calcium indium sulfide (Imma) / ML-DFT-r2SCAN / E 66 GPa